Machine-learning estimates, not calculations

Within ML-estimated HSE06, the 1NN complex of one H atom in an interstitial position with Cl on the O sublattice in hexagonal La2O3 (remark: shallow levels aren't counted) is found to have a distance of the -1/-2 level below the conduction band of 0.14 eV.
Within estimated HSE06, a vacancy left by a missing Se atom and a single Br atom replacing Se on neighbouring sites in 2H-WSe2 [P63/mmc] (remark: shallow levels aren't counted) is found to have a transition level above valence band (+1/0) of 0.69 eV.
The nearest-neighbour configuration of the Fe_i defect and a single Cu atom replacing Si in diamond cubic Si was studied in ML-estimated HSE06, where its binding energy of the pair in charge state 0 equals 1.27 eV.
The In_Al-H_i complex in alpha-Al2O3 [R-3c] was studied in estimated HSE06, where its neutral binding energy equals 0.16 eV.